Surrogate-model predictions

tantalum(III) nitride (No. 187), migration of the Pt_N–v_N pair, WC-type by surrogate r²SCAN → migration barrier 5.02 eV
Ga2O3 (C2/m), I migration by the vacancy mechanism, β-phase, on O's site, paired with a vacancy of O, charge +1 by ML-estimated HSE06 → migration barrier 3.62 eV
α-beryllium monoxide, hydrogen–germanium defect pair (Hᵢ–Ge_Be) by ML-predicted HSE06 (remark: shallow levels aren't counted) → E(−1/−3) - E_VBM 8.77 eV
carborundum (No. 216), vacancy-mediated vanadium diffusion on the silicon sublattice, 3C, doubly positive by estimated HSE06 → migration barrier 6.19 eV